1. Ti-terminated CaTiO3(010) with a Ta(110) overlayer: ML-r²SCAN+rVV10 with HSE06 band edges φ_Bn 0.3 eV